Machine-learning estimates, not calculations

Calculations on a nearest-neighbor pair of silicon on the hafnium site and rhenium on the hafnium site in monoclinic HfO2 with estimated HSE06 yield a binding energy in the neutral charge state of 0.13 eV. Calculations on a Cu_i interstitial paired with interstitial fluorine in silicon with surrogate HSE06 yield a binding energy (positive if they attract) (Cu_i(+1) + F_i(-1) → Cu_i–F_i(0)) of 0.86 eV. With ML-predicted HSE06, we obtain for the Ge monovacancy next to Sr at a site normally held by Ge in rutile GeO2 an energy released by the reaction Sr_Ge(0) + v_Ge(0) → Sr_Ge–v_Ge(0) of 3.21 eV. With ML-estimated HSE06, we obtain for In on Ge's site next to interstitial Cu in diamond-cubic Ge (Fd-3m) a binding energy (positive if they attract) (between neutral defects) of 1.12 eV. With ML-HSE06, we obtain for one Zn atom in place of a host Mg atom and P at a site normally held by O side by side in MgO (Fm-3m) a complex binding energy with E_F at the conduction band's bottom of 0.69 eV. With ML-predicted HSE06, we obtain for a complex of Zn occupying one Hf site and H at an interstitial site at nearest-neighbour separation in Hf0.5Zr0.5O2 in hafnia's polar orthorhombic form, with Hf and Zr in alternate (001) planes an equilibrium binding energy at the conduction band's bottom of 0 eV. Calculations on Ag on Si's site next to Hf on Si's site in beta-Si3N4 (P63/m) with estimated HSE06 yield a binding energy (positive if they attract) (Ag_Si(+1) + Hf_Si(0) → Ag_Si–Hf_Si(+1)) of 0.35 eV. With ML-estimated HSE06, we obtain for an extra O atom between lattice sites directly beside a single Fe atom replacing La in hexagonal La2O3 a binding energy of the pair in charge state -2 of 0.66 eV. With surrogate HSE06, we obtain for one Ni atom in an interstitial position directly beside Al substituting for B in zinc-blende BAs a neutral complex dissociation energy of 0.07 eV. With ML-estimated HSE06, we obtain for a C atom at an interstitial site paired with a Li interstitial in litharge-type SnO an energy gain upon C_i(0) + Li_i(+1) → C_i–Li_i(+1) of 0.53 eV. With surrogate HSE06, we obtain for the first-neighbour pair formed by N occupying one Ga site and one H atom in an interstitial position in wurtzite GaN a Fermi-level-dependent binding energy at mid-gap of 2.1 eV. Calculations on a complex of a single Na interstitial and Cu at an interstitial site at nearest-neighbour separation in beta-Ga2O3 (C2/m) with ML-HSE06 yield a fixed-charge binding energy (q = +3) of -0.57 eV. Calculations on the 1NN complex of Si on the Sr sublattice with one Na atom in an interstitial position in tetragonal SrTiO3 with estimated HSE06 yield a binding energy (positive if they attract) (between neutral defects) of 0.32 eV. Calculations on As on Si's site next to O on C's site in 3C-SiC with ML-predicted HSE06 yield a binding energy (attraction positive) for As_Si(+1) + O_C(0) → As_Si–O_C(+1) of 1.73 eV. With estimated HSE06, we obtain for Y at a site normally held by Mo immediately neighbouring C on the S sublattice in 2H-MoS2 (P63/mmc) a binding energy (positive if they attract) (between neutral defects) of 0.88 eV. With ML-estimated HSE06, we obtain for a complex of a Cu_i interstitial and an extra, interstitial K atom in low quartz (SiO2) a neutral complex dissociation energy of 4.17 eV.